These notes report only estimates from a machine-learned model of what the named methods would give, not calculations or measurements. Some random noise has been added.

When an overlayer of Pt(001) on LiNbO3(11-20) with 1/4 ML of carbon at the buried interface (remark: this method failed a lab check: a work of adhesion's change between two substrates) is treated with ML-r2SCAN+rVV10, the relaxed interfacial work of separation is 0.8 J m-2.
Turning to Pd(001) deposited over 7.4e14 atoms/cm² of titanium on VB(101) (remark: this method has passed no lab check, and failed one on pairs that react), the ML-r2SCAN+rVV10 relaxed interfacial work of separation amounts to 4.0 J m-2.
Entry for Y(0001) on MgO(001) with fluorine at a coverage of 1.50 ML where the two meet (remark: not checked against measurements): ML-r2SCAN relaxed film-substrate work of separation = about 0.8 J m-2.
When TaSi2(11-21) coated with Pb(001), with 13.0 atoms of chlorine per square nanometre at the boundary (remark: this method has passed no lab check, and failed one on pairs that react) is treated with ML-r2SCAN+rVV10, the relaxed interfacial work of separation is 0.95 J m-2.
Result for the Al(001)-on-LiF(001) interface carrying magnesium at 5.6 atoms per nm² (remark: this method failed a lab check: a work of adhesion's change between two substrates), ML-r2SCAN+rVV10 level, impurity-modified work of separation: 0.7 J m-2.
Within the ML-r2SCAN+rVV10 approximation, the relaxed work of separation (impurity left on the energetically preferred surface) for a film of Ru(0001) on LaAlO3(10-10) with carbon impurities at 5.0e14 cm⁻² at the interface (remark: this method failed a lab check: a work of adhesion's change between two substrates) takes the value 1.2 J m-2.
What does ML-r2SCAN+rVV10 give for the relaxed film-substrate work of separation of NiAl(110) on WB(112) with magnesium at a dose of 7.8e14 cm^-2 between them (remark: this method has passed no lab check, and failed one on pairs that react)? about 2.31 J m-2.
